Surrogate-model predictions

| Crystal | Method | Remark | Work of separation [J/m²] |
|---|---|---|---|
| P63/mmc RhTe(10-10) on R-3m PtTe(0001) | ML-predicted r2SCAN+rVV10 | - | 0.4 |
| Ti(0001)/corundum-type Ga$_{2}$O$_{3}$(11$\bar{2}$0) stack | ML-predicted r2SCAN+rVV10 | this method failed a lab check: a work of adhesion's change between two substrates | 4.8 |
| La(111) on SiC(11−20) (4H structure) | ML-predicted r2SCAN+rVV10 | this method failed its lab check | 2.9 |
| rhombohedral InF$_{3}$(01$\bar{1}$2) on a hexagonal InGaO$_{3}$(0001) substrate | ML-predicted r2SCAN+rVV10 | - | 1.4 |